Estimates, from a fitted model

For each compound: ML-estimated atomic volume Ω [Å³]; ML-estimated incompressibility [GPa]; ML-estimated thermal conductivity [W/(m K)]; ML-estimated polycrystalline Young's modulus [GPa]
Si₁₄HgPb = 21 88 7.1 117
Sc₃B₂Zn₅ = 14.9 105 29 169
Ce5V3Br = 26 36.4 1.6 46.0
Co₃S₃.₇₆Se₀.₂₄ = 14.9 105 6.2 142
BaF₂·H₂O = 12.5 38.0 1.7 45.9
Ca2WO5 (C2/m) = 13.2 103 2.4 135
AlCsH₄ = 19.8 9.1 2.2 13.8
Cu₁.₉₈Fe₁.₀₂SnSe₄ = 23 59 2.4 59
NaSi₂S₂O₁₂ = 12.2 51 2.7 84
NbRb₇N₄ = 26 28.0 1.0 25.6
Co₄Al₃Ge₄ (Immm, No. 71) = 14.1 147 34 191
SrY2PdO5 = 13.3 143 2.5 181
Ti₂YRbO₆ = 12.4 134 2.4 205
CoMo3Se8 = 19.8 54 5.8 75
GeH₅Ga₅Cl₃ = 18.7 18.4 1.8 24.9
Os₂Ti₂Ce₃S₈Cl₉ = 24 33.1 1.2 41.6
Ag₂PO₃ (Pbca, No. 61) = 13.6 64 0.9 43.1
BaBSe4 = 27 23.7 1.1 29.1
BaSi₂Au₂ = 21 79 25 110
AuCsF₄ = 20 17.7 0.9 19.7
Hf₄SH₁₀O₂ = 9.4 95 3.6 137
Sm₂HgSe₄ = 28 60 1.0 55
Nb6Yb4Ir7 = 17.8 190 15 165
SnBa₃N = 34 33.3 0.8 43.6